Machine-learning estimates, not calculations

{"compound": "film of B20 PdGa(100) on α-V2C(110)", "method": "ML-r2SCAN+rVV10", "ideal work of separation [J/m2]": 3.82}